Estimates, from a fitted model

Columns: ML-estimated band gap [eV]; ML-estimated enthalpy of formation [eV/atom]; ML-estimated volume per atom [Å³]; ML-estimated thermal conductivity [W m⁻¹ K⁻¹]
Nb3Ta2Sc3Ba7O24: 3.84 -3.44 13.90 2.2
RhCuSeS: 0.68 -0.42 17.51 2.9
Eu3CsP2S10: 1.96 -1.41 25.1 1.1
Zr3Eu4S6O6: 1.76 -2.87 17.09 2.9
Na2MgGe2Se6: 2.35 -0.83 26.2 0.9
Li2Ir0.85Hf0.15O3: 0.40 -1.80 9.25 3.4
IInS4Sb2 [C2/m, #12]: 1.76 -0.42 26.2 0.8
PbZr0.23Ti0.77O3: 3.78 -2.56 13.19 1.6